# Output of a DFT surrogate for materials that may not exist

| Formula | Symmetry | Theory | Hole effective mass [m0] |
|---|---|---|---|
| Sr₂InSbO₆ | P2₁/m, no. 11 | ML-r²SCAN+U | 2.1 |